Surrogate-model predictions

formula & symmetry & system & functional & result \\
\hline
silicon & - & As on Si moving with a neighbouring V_Si carrying total charge -2 & ML-estimated r2SCAN & migration barrier 1.12 eV \\
SiC & P63mc & +2 state of Zr interstitial, 4H & estimated r2SCAN & migration enthalpy 2.33 eV \\
MoS2 & P63/mmc & Ca atom at an interstitial site carrying total charge +2, bulk 2H & ML-predicted HSE06 & kinetic barrier to long-range diffusion 1.36 eV \\
wurtzite ZnO & - & Br on O moving with a neighbouring V_O [+1] & ML-predicted HSE06 & migration barrier 2.8 eV \\
HfSiO4 & - & S interstitial carrying total charge 0, zircon-type & ML-estimated r2SCAN & diffusion barrier 0.42 eV \\
SnO & P4/nmm & interstitial Nb diffusion, tetragonal, charge +1 & ML-predicted r2SCAN & migration energy 1.08 eV \\
ZrO2 & P21/c & migration of interstitial bismuth, monoclinic, charge +1 & ML-estimated r2SCAN & migration barrier 2.12 eV \\
AlAs & F-43m & Cu_Al + V_Al complex in charge state -5, zinc-blende & ML-estimated r2SCAN & migration barrier 1.74 eV \\